Surrogate-model predictions

surrogate r2SCAN+rVV10 predicts that NaRhO₂ (101̄4) with a CrB (010) overlayer (remark: this method failed a lab check: work of separation) has a W_sep of 2.9 J/m².
surrogate r2SCAN+rVV10 predicts that tetragonal BaTiO₃ (100) with an As₂S₃ (010) overlayer has a W_sep of 0.5 J/m².
surrogate r2SCAN+rVV10 predicts that SrAgP (0001) with a MoP (0001) overlayer (remark: this method failed a lab check: work of separation) has a W_sep of 3.1 J/m².
surrogate r2SCAN+rVV10 gives TiN (001)/Re-ended ReB₂ (0001) (rhenium diboride type) (remark: this method has passed no lab check, and failed one on pairs that react) a W_sep of 3 J/m².
surrogate r2SCAN+rVV10 gives NaYS₂ (101̄4) with a SrPd₂ (100) overlayer (remark: this method failed a lab check: work of separation) a W_sep of 1.1 J/m².
surrogate r2SCAN+rVV10 gives Cu (001)/TiAl-ended Ti₃AlC (111) (antiperovskite type) (remark: this method has passed no lab check, and failed one on pairs that react) a W_sep of 3.8 J/m².
surrogate r2SCAN+rVV10 gives MoP (101̄1) with a V₃B₂ (110) overlayer a W_sep of 4.9 J/m².
surrogate r2SCAN+rVV10 gives AlSb (110) with a Ni (111) overlayer (remark: this method failed a lab check: work of separation) a W_sep of 2.3 J/m².
surrogate r2SCAN+rVV10 predicts that TiSi₂ (111) (Fddd) with a Ti₃AlC (100) overlayer has a W_sep of 3 J/m².
surrogate r2SCAN+rVV10 gives Bi₂SiO₅ (100) with a La₃TaO₇ (100) overlayer a W_sep of 1.4 J/m².
surrogate r2SCAN+rVV10 predicts that CdTe (110) with a HfRu (100) overlayer (remark: this method failed a lab check: work of separation) has a W_sep of 2.1 J/m².
surrogate r2SCAN+rVV10 predicts that hexagonal Co (101̄0) with a NbRu (101) overlayer has a W_sep of 4.7 J/m².
surrogate r2SCAN+rVV10 predicts that Pnma PdSi(011) on I41/a BaWO4(101) (remark: this method failed a lab check: work of separation) has a W_sep of 0.8 J/m².
surrogate r2SCAN+rVV10 gives CoAl (110)/Si-ended W₅Si₃ (110) (W5Si3 type) (remark: this method has passed no lab check, and failed one on pairs that react) a W_sep of 3.5 J/m².
surrogate r2SCAN+rVV10 predicts that TaSi₂ (0001) with a Li (100) overlayer has a W_sep of 2 J/m².
surrogate r2SCAN+rVV10 predicts that Ag(111) on Mo2C(111) (ζ-Fe2N structure) (remark: this method has passed no lab check, and failed one on pairs that react) has a W_sep of 2.3 J/m².
surrogate r2SCAN+rVV10 predicts that CaBr₂ (110) with a ThTe (110) overlayer (remark: this method failed a lab check: work of separation) has a W_sep of 0.4 J/m².
surrogate r2SCAN+rVV10 predicts that NbFeSb (110) with a ThNi₂ (101̄0) overlayer (remark: this method failed a lab check: work of separation) has a W_sep of 3.7 J/m².
surrogate r2SCAN+rVV10 predicts that FeRh (100) with an Ag (111) overlayer has a W_sep of 2.7 J/m².
surrogate r2SCAN+rVV10 gives Th (100) with a LaS (100) overlayer a W_sep of 1.2 J/m².
surrogate r2SCAN+rVV10 gives Pbcn W2C(101) on Pm-3m YPd3(110) a W_sep of 3.9 J/m².
surrogate r2SCAN+rVV10 gives Cs₂HgO₂ (110) with an Ag₂GeS₃ (100) overlayer a W_sep of 0.5 J/m².
surrogate r2SCAN+rVV10 gives hexagonal CdS (101̄0) with an YSi (001) overlayer (remark: this method failed a lab check: work of separation) a W_sep of 1.2 J/m².
surrogate r2SCAN+rVV10 gives Fddd RuGa2(001) on P63/mmc MnTe(0001) a W_sep of 1.3 J/m².